Learned estimates of DFT results for materials that may not exist (not calculations):

compound; symmetry; functional; result
Y2Ni2SnSeS4; Fmm2; ML-r2SCAN meta-GGA; intraband plasma frequency 1.1 eV
tetragonal GaIr4Si3Y2; P-4m2; ML-r2SCAN meta-GGA; intraband plasma frequency 4.0 eV
orthorhombic OZn4; Cmce; ML-r2SCAN meta-GGA; intraband plasma frequency 4.7 eV
hexagonal CaGa4Pd6; P-6m2; ML-r2SCAN meta-GGA; intraband plasma frequency 4.0 eV
tetragonal Br4F4Np2Rb; P-42m; ML-r2SCAN meta-GGA; intraband plasma frequency 0.5 eV
CeTa3N4; Pm-3m; ML-r2SCAN meta-GGA; intraband plasma frequency 7.3 eV
La4Sn2C; R3; ML-r2SCAN meta-GGA; intraband plasma frequency 0.3 eV
monoclinic Ba3Ga8Pd3; C2/m; ML-r2SCAN meta-GGA; intraband plasma frequency 2.9 eV
trigonal AsGd2I2; P-3m1; ML-r2SCAN+rVV10, from the Fermi surface; ⟨ħω_p⟩ 2.4 eV
tetragonal AsCuY2; P4/mmm; ML-r2SCAN meta-GGA; intraband plasma frequency 3.5 eV
orthorhombic Ag10Au2DyLa12; Cmmm; ML-r2SCAN meta-GGA; intraband plasma frequency 3.4 eV
monoclinic AgMgPd4; C2/m; ML-r2SCAN meta-GGA; intraband plasma frequency 5.3 eV
Mn3Al2GeSi3; C2; ML-r2SCAN, from the Fermi surface; ⟨ħω_p⟩ 2.0 eV
RhTi6S12; C2/m; ML-r2SCAN meta-GGA; intraband plasma frequency 1.9 eV
InLa2Bi; Pmmn; ML-r2SCAN+rVV10, from the Fermi surface; ⟨ħω_p⟩ 2.0 eV
Sr2TiIr4Ga3; P-4m2; ML-r2SCAN meta-GGA; intraband plasma frequency 2.9 eV
ZrNb2Al5; I4/mmm; ML-r2SCAN meta-GGA; intraband plasma frequency 4.3 eV
orthorhombic Pt6Ti5Zn; Immm; ML-r2SCAN meta-GGA; intraband plasma frequency 3.1 eV
LiFeSi2; Fm-3m; ML-r2SCAN meta-GGA; intraband plasma frequency 4.8 eV
Rh2PtGa3; P-3m1; ML-r2SCAN meta-GGA; intraband plasma frequency 5.2 eV
hexagonal CaGe4Ir6; P-6m2; ML-r2SCAN meta-GGA; intraband plasma frequency 3.0 eV
Sr3Nb2As4; P2; ML-r2SCAN meta-GGA; intraband plasma frequency 1.2 eV
tetragonal Al2CsGaGeRu4; P4/nmm; ML-r2SCAN+rVV10; intraband plasma frequency 3.5 eV
trigonal Ag3Ba6H3Pd5Pt2; P-3m1; ML-r2SCAN+rVV10, from the Fermi surface; ⟨ħω_p⟩ 2.4 eV